Calculated results with some random noise added

Q: What does approximate r2SCAN give for the interstitial Zn atom carrying total charge +2 in Sc2O3 (Ia-3) (bixbyite)?
A: The activation energy for migration (in all three dimensions) is 0.78 eV.

Q: What does approximate r2SCAN give for vacancy-assisted S on O sites (with V_O) in the 0 charge state in HfSiO4 (I41/amd) (zircon-type) (remark: At the highest saddle the closed shell isn't the lowest electronic state)?
A: The hopping barrier for long-range diffusion (in all three dimensions) is 4.17 eV.

Q: What does approximate r2SCAN give for interstitially diffusing Ag, q = 0 in Cu2O (Pn-3m) (cuprite, unpaired electrons: 1) (remark: The search reached its limit of time before it had tried every likely hop, so a lower path is likelier than usual; The lowest form's or the saddle's largest moves, in the smaller cell and then in HSE06, add up to over 0.8 Å, so HSE06's value is less sure)?
A: The energy barrier for diffusion (excluding formation) (in all three dimensions) is 0.5 eV.

Q: What does approximate DFT (r2SCAN) give for vanadium migration by the interstitial mechanism in Y2O3 (Ia-3) (bixbyite, charge +2, unpaired electrons: 3)?
A: The migration barrier for 3D diffusion is 1.85 eV.

Q: What does approximate r2SCAN give for interstitial He atoms in Ir (fcc)?
A: The migration barrier (in all three dimensions) is 0.12 eV.

Task: estimate the approximate r2SCAN result for La on the Ga site paired with a Ga vacancy carrying total charge -3 in GaN (P63mc) (wurtzite).
Answer: long-range migration barrier (within the (0 0 1) plane) 2.71 eV

Task: estimate the approximate r2SCAN result for interstitial carbon diffusion in TiN (Fm-3m) (rock-salt).
Answer: migration barrier (in all three dimensions) 2.17 eV

Q: What does approximate r2SCAN give for Zr on the Pt site paired with a Pt vacancy in Pt (Fm-3m) (fcc)?
A: The activation energy for migration (in all three dimensions) is 1.49 eV.

Task: estimate the approximate r2SCAN result for He migration by the interstitial mechanism in Au (Fm-3m) (fcc) (remark: The final single points moved r2SCAN's barrier by -0.08 eV, so it depends on the k-points, or on which electronic state a run finds).
Answer: migration barrier (in all three dimensions) 0.07 eV